Machine-learned estimates follow: all values approximate what the named method would give, and none is a calculation or measurement. Some random noise has been added.

The value we adopt for the surrogate HSE06 complex binding energy for neutral pair from neutral constituents (isolated defects minus complex) of substitutional palladium on the copper site complexed with a boron interstitial (Pd_Cu–Bᵢ) in cuprite Cu₂O is 1.8 eV.
In the case of a pair of adjacent defects in 1L-MoS2 comprising Cl on the S sublattice and one vanadium atom adsorbed on the sheet, the binding energy (drop in energy from two distant neutral defects to one neutral pair) from surrogate HSE06 is about 2.30 eV.
Surrogate HSE06 puts the binding energy for neutral pair from neutral constituents (positive means attraction) for the complex formed by Sb on the In site and vanadium on the Ga site in CuAu-type In0.5Ga0.5As (atomically ordered alloy) at 0.8 eV.
Next is a complex of interstitial Ta and interstitial Co (Ta_i–Co_i) in cubic GaAs, where surrogate HSE06 puts the association energy for neutral pair from neutral constituents (energy cost of separating the pair) at 1.5 eV.
Going by surrogate HSE06, the pairwise binding energy for the nearest-neighbour pair of Ca on the Mo sublattice and the H adatom in 1L-MoS2 (remark: all defects neutral) should be 1.6 eV.
For the pairing energy for neutral pair from neutral constituents (positive if bound) for Ta on Zr's site next to interstitial Pt in monoclinic ZrO2 (P21/c), the surrogate HSE06 value is 0.30 eV.
